Machine-learning estimates, not calculations

Q: What does surrogate r²SCAN+rVV10 give for the Hf(0001)–Ti-ended Ti2SC(0001) (211 MAX structure) interface (remark: this method has passed no lab check, and failed one on pairs that react)?
A: The work of separation (WoS) is 3.9 J/m2.

Task: estimate the surrogate r²SCAN+rVV10 result for Zr(0001) on LiYF4(101) (scheelite structure) (remark: this method failed a lab check: a work of adhesion's change between two substrates).
Answer: work of separation (WoS) 0.9 J/m2